Surrogate-model predictions

Q: What does ML-r2SCAN+rVV10 give for PdTe₂(0001) deposited on PtTe(0001)?
A: The work of interfacial separation is 0.7 J m-2.

Task: estimate the ML-r2SCAN+rVV10 result for Ni₂Si(001) deposited on Ta₂O₅(100) (remark: this method failed a lab check: work of separation).
Answer: work of interfacial separation 1.2 J m-2

Task: estimate the ML-r2SCAN+rVV10 result for Pmc21 ScAlN2(110) [wurtzite (10-10)] on P3221 SiO2(10-11).
Answer: work of interfacial separation 2.7 J m-2

Q: What does ML-r2SCAN+rVV10 give for the Li₂SiO₃(100)–Pt(001) interface (remark: this method failed a lab check: a work of adhesion's change between two substrates)?
A: The work of separation (WoS) is 0.6 J m-2.

Q: What does ML-r2SCAN+rVV10 give for TaN(101̄1) (P6̄2m) deposited on ZrTe₅(010)?
A: The work of interfacial separation is 0.9 J m-2.

Task: estimate the ML-r2SCAN+rVV10 result for CuInSe₂(110) deposited on ThCl₄(101).
Answer: work of interfacial separation 0.4 J m-2

Task: estimate the ML-r2SCAN+rVV10 result for SrAg₅(112̄1) deposited on Sr₂Sn(100) (remark: this method failed a lab check: work of separation).
Answer: work of interfacial separation 1.2 J m-2

Task: estimate the ML-r2SCAN+rVV10 result for Ti₂O(0001) deposited on Cu₂ZnSiTe₄(103) (remark: this method failed a lab check: work of separation).
Answer: work of interfacial separation 2.9 J m-2

Q: What does ML-r2SCAN+rVV10 give for V₂AlC(0001) deposited on Ta₂Ni(110)?
A: The work of interfacial separation is 5.7 J m-2.

Task: estimate the ML-r2SCAN+rVV10 result for Ag₂SiO₃(011) deposited on BaF₂(110).
Answer: work of interfacial separation 1 J m-2

Q: What does ML-r2SCAN+rVV10 give for P213 RuSi(110) on F-43m BeTe(110)?
A: The work of interfacial separation is 1.3 J m-2.

Q: What does ML-r2SCAN+rVV10 give for Pb(110) deposited on MgCl₂(0001) (remark: this method failed a lab check: work of separation)?
A: The work of interfacial separation is 0.2 J m-2.

Q: What does ML-r2SCAN+rVV10 give for PrB₆(111) deposited on TiB₂(0001)?
A: The work of interfacial separation is 4.2 J m-2.

Q: What does ML-r2SCAN+rVV10 give for Nb₂GaC(0001) deposited on BaCu₂O₂(100) (remark: this method failed a lab check: work of separation)?
A: The work of interfacial separation is 2.2 J m-2.

Q: What does ML-r2SCAN+rVV10 give for Pd₄S(100) deposited on rhombohedral LaAlO₃(011̄2) (remark: this method failed a lab check: work of separation)?
A: The work of interfacial separation is 1.8 J m-2.

Q: What does ML-r2SCAN+rVV10 give for PtP₂(100) deposited on SrHCl(001)?
A: The work of interfacial separation is 0.6 J m-2.